Properties predicted by machine learning.

When trigonal YMgGaCu₃Au₃ (P3m1, No. 156) is calculated with ML-DFT-r2SCAN, the electrical resistivity at 300 K is 16.4 μΩ cm.
We ran ML-DFT-PBEsol on tetragonal Zr₂MnSi₂ (P4/mbm, No. 127) and found that its electrical resistivity at 300 K is 64 μΩ cm.
When HoVB4 (P6/mmm) is calculated with ML-DFT-r2SCAN, the electrical resistivity at 300 K is 11.0 μΩ cm.
We ran ML-DFT-r2SCAN on hexagonal CaZn₂Pd₂Ge₂ (P6̄m2, No. 187) and found that its electrical resistivity at 300 K is 20.0 μΩ cm.
We ran ML-PBEsol+SOC on Th2Hg (C2/m) and found that its electrical resistivity at 300 K is 58 μΩ cm.
We ran ML-DFT-r2SCAN on cubic ScAgAu₂ (Fm3̄m, No. 225) and found that its electrical resistivity at 300 K is 14.0 μΩ cm.
When Zr2TiSi (P42/n) is calculated with ML-DFT-r2SCAN, the electrical resistivity at 300 K is 147 μΩ cm.
When hexagonal Ag₂HfB₆ (P6/mmm, No. 191) is calculated with ML-DFT-r2SCAN, the electrical resistivity at 300 K is 14.2 μΩ cm.
When AgTh4Se3 (I4/mmm) is calculated with ML-DFT-r2SCAN, the electrical resistivity at 300 K is 36.2 μΩ cm.
We ran ML-DFT-PBEsol on Sr19In8N7 (Fm-3m) and found that its electrical resistivity at 300 K is 105 μΩ cm.
When cubic SrPd₆Al (Fm3̄m, No. 225) is calculated with ML-DFT-r2SCAN, the electrical resistivity at 300 K is 25.9 μΩ cm.
We ran ML-DFT-r2SCAN on cubic ScSr₃ (Fm3̄m, No. 225) and found that its electrical resistivity at 300 K is 48 μΩ cm.